Machine-learning estimates, not calculations

Q: What does ML-r2SCAN+rVV10 give for the TiRu(111) (Pm-3m)/terbium oxytelluride (102) (I4/mmm) interface (remark: this method failed a lab check: work of separation)?
A: The work of separation (WoS) is 2.1 J/m^2.

Q: What does ML-r2SCAN+rVV10 give for tin(100) on top of fluorite-type cadmium fluoride (111) (remark: this method failed a lab check: a work of adhesion's change between two substrates)?
A: The interfacial cleavage energy is 0.52 J/m^2.

Task: estimate the ML-r2SCAN+rVV10 result for the molybdenum mononitride (11-20) (P6_3mc)/osmium(10-11) (P6_3/mmc) interface.
Answer: work of separation (WoS) 5.47 J/m^2

Task: estimate the ML-r2SCAN+rVV10 result for Fm-3m YSe(100) on Fd-3m MgCu2(110).
Answer: work of separation (WoS) 1.68 J/m^2

Q: What does ML-r2SCAN+rVV10 give for the NdMg2(100) (Fd-3m)/tungsten mononitride (10-12) (P-6m2) interface?
A: The work of separation (WoS) is 3.26 J/m^2.

Q: What does ML-r2SCAN+rVV10 give for C2/m TaAs2(20-1) on P21/m HfTe3(001)?
A: The work of separation (WoS) is 0.44 J/m^2.

Task: estimate the ML-r2SCAN+rVV10 result for P21/c Co2Al9(101) on P21/m V2O5(001) (remark: this method failed a lab check: work of separation).
Answer: work of separation (WoS) 2.84 J/m^2

Q: What does ML-r2SCAN+rVV10 give for the YPt3(110) (Pm-3m)/tungsten carbide (10-10) (P-6m2) interface?
A: The work of separation (WoS) is 4.23 J/m^2.

Q: What does ML-r2SCAN+rVV10 give for the SRO(100) (Pnma)/MgPd(110) (Pm-3m) interface?
A: The work of separation (WoS) is 2.14 J/m^2.

Task: estimate the ML-r2SCAN+rVV10 result for the InGaAs2(001) (P-4m2) [zincblende (100)]/Ga2AsP(100) (P-4m2) [zincblende (110)] interface.
Answer: work of separation (WoS) 0.91 J/m^2

Task: estimate the ML-r2SCAN+rVV10 result for the yttrium monosilicide (010) (Cmcm)/SrPd5(10-10) (P6/mmm) interface.
Answer: work of separation (WoS) 3.71 J/m^2

Task: estimate the ML-r2SCAN+rVV10 result for R-3m RbLaO2(10-14) on P63/mmc MoSe2(0001).
Answer: work of separation (WoS) 0.43 J/m^2